crystal  space group  system  functional  remark  result
Rb2InB5O10·4H2O  C2221  -  ML-r²SCAN  -  ΔH$_{f}$ -1.91 eV per atom
cubic lanthanum nitride (100) on orthorhombic LaAsTe(001)  -  -  ML-r2SCAN+rVV10 with HSE06 band edges  -  barrier height for holes going from LaN to LaAsTe -0.68 eV
tetragonal ordered Ga$_{0.5}$Al$_{0.5}$Sb  P$\bar{4}$m2  titanium incorporated on the aluminum sublattice  ML-HSE06  further charges may be stable  (+/0) CTL above the VBM 0.06 eV
Rh(001) on ZrO2(001) (tetragonal zirconia structure)  -  -  ML-r2SCAN+rVV10 with HSE06 band edges  -  Schottky barrier to the conduction band 1.82 eV